Surrogate-model predictions

crystal & theory & remark & work of separation (WoS) [J/m²] \\
\hline
cubic MgSe$_2$(100) with a cubic AlSb(110) overlayer & ML-r2SCAN+rVV10 & - & 0.5 \\
cubic YPd$_3$(100) with a cubic CoAl(100) overlayer & ML-r2SCAN+rVV10 & - & 5.1 \\
cubic Co$_2$MnGe(111) with a cubic Co$_2$MnAl(111) overlayer & ML-r2SCAN+rVV10 & - & 6 \\
Pnnm RuSb2(010) on F-43m InAs(110) & ML-r2SCAN+rVV10 & - & 1.2 \\
rhombohedral RbTmS$_2$(10$\bar{1}$4) with a tetragonal Zr$_9$S$_2$(101) overlayer & ML-r2SCAN+rVV10 & this method failed a lab check: work of separation & 1.6 \\
orthorhombic SrRuO$_3$(100) with a cubic Rh(100) overlayer & ML-r2SCAN+rVV10 & - & 2.5 \\
cubic ScPt$_3$(100) with an orthorhombic TaIrTe$_4$(001) overlayer & ML-r2SCAN+rVV10 & - & 1.6 \\
rhombohedral Ti$_8$C$_5$(0001) with a W(111) [Pm$\bar{3}$n] overlayer & ML-r2SCAN+rVV10 & - & 5.3 \\
rhombohedral HgIn(10$\bar{1}$4) with a cubic Fe(110) overlayer & ML-r2SCAN+rVV10 & - & 2.5 \\
orthorhombic Fe$_3$Al$_2$Si$_4$(010) with a cubic LiGa(110) overlayer & ML-r2SCAN+rVV10 & - & 2.1 \\
cubic TiRu(111) with a hexagonal AuSn(0001) overlayer & ML-r2SCAN+rVV10 & - & 3.9 \\
rhombohedral Al$_2$O$_3$(01$\bar{1}$2) with a tetragonal NbAs(001) overlayer & ML-r2SCAN+rVV10 & this method failed a lab check: work of separation & 2.4 \\